compound; space group; case; method; remark; result
cubic Al(100) on top of trigonal SrZn2As2(0001); -; -; ML-r²SCAN+rVV10 with HSE06 band edges; this method failed a lab check; electron injection barrier 0.7 eV
amorphous SiO2/HfO2 with a mixed-oxide dipole layer (75% Ge, 25% Al); -; -; ML-r²SCAN; "a learned potential made the glass; this method failed a lab check; the HfO2 is largely crystalline"; gate threshold voltage shift 0.02 V
Lu4MgHf3O12; No. 2; -; ML-HSE; -; high-frequency dielectric constant ε∞ 4.6
ordered Hf0.25Zr0.75Rh; No. 123; -; ML-r²SCAN; -; shear modulus 32 GPa
F-43m SiC(111)B on P4/nmm HfSiS(001); -; -; ML-r²SCAN+rVV10; this method failed a lab check; interfacial work of separation 1.2 J/m2
amorphous La91Ti9 oxynitride with 20% N; -; -; ML-HSE; a learned potential made the glass; predicted bandgap with tail states 3.4 eV
Al6Ge3Te5S9; No. 2; (1 0 -1) surface, from the bulk band edges; ML-HSE; -; ionization potential (IP) 5.9 eV
Mg3Ru electrode on SiO2; -; -; ML-r²SCAN; "a learned potential made the glass; this method failed a lab check"; WF_eff 3.3 eV
cubic AlP(110) with a cubic KCl(100) overlayer; -; -; ML-r²SCAN+rVV10; this method failed a lab check; interfacial work of separation 0.3 J/m2
AmCl3; No. 194; -; ML-r²SCAN+U; -; ΔEf -2.3 eV atom⁻¹
rhombohedral MgTiO3(0001)/orthorhombic BaAu2P4(001) heterojunction; -; -; ML-r²SCAN+rVV10 with HSE06 band edges; -; VBO (film − the substrate) -3.2 eV
HfBe2SiB2; No. 8; (1 1 -3) surface; ML-r²SCAN; -; surface energy 1.8 J/m2